Estimates for ideal, clean interfaces

## film of orthorhombic Zr3AlN(010) on tetragonal Mo2N(101)
ML-r²SCAN+rVV10 results
W_sep: 4.71 J/m^2

## film of hexagonal Sc5Si3(0001) on orthorhombic BaZnOS(011)
ML-r²SCAN+rVV10 results
remark: this method failed a lab check: work of separation
W_sep: 1.92 J/m^2

## film of tetragonal NbP(001) on hexagonal YSi2(11-20)
ML-r²SCAN+rVV10 results
W_sep: 3.24 J/m^2

## P63/mmc V2GaC(10-10) on Pm-3m Ti3InN(110)
ML-r²SCAN+rVV10 results
W_sep: 3.55 J/m^2

## film of hexagonal Mo2GaC(0001) on cubic Nb3Ge(110)
ML-r²SCAN+rVV10 results
W_sep: 4.79 J/m^2

## film of cubic TbHg(100) on monoclinic NbAs2(001)
ML-r²SCAN+rVV10 results
W_sep: 3.47 J/m^2

## film of hexagonal TaB2(10-11) on bixbyite Tm2O3(110)
ML-r²SCAN+rVV10 results
remark: this method failed a lab check: work of separation
W_sep: 1.59 J/m^2

## film of full-Heusler Co2FeSi(111) on cubic PtAl(111)
ML-r²SCAN+rVV10 results
W_sep: 4.49 J/m^2

## Zn(0001) on a SrO-terminated SrTiO3(001) substrate
ML-r²SCAN+rVV10 results
remark: this method failed a lab check: a work of adhesion's change between two substrates
W_sep: 0.66 J/m^2

## film of bcc Cr(100) on rhombohedral CuGaO2(11-20)
ML-r²SCAN+rVV10 results
remark: this method failed a lab check: work of separation
W_sep: 2.22 J/m^2

## film of cubic Fe(110) on cubic TiW(100) [bcc (100)]
ML-r²SCAN+rVV10 results
W_sep: 4.57 J/m^2

## film of body-centered cubic Nb(111) on hexagonal Zr5Ge3(0001)
ML-r²SCAN+rVV10 results
W_sep: 4.23 J/m^2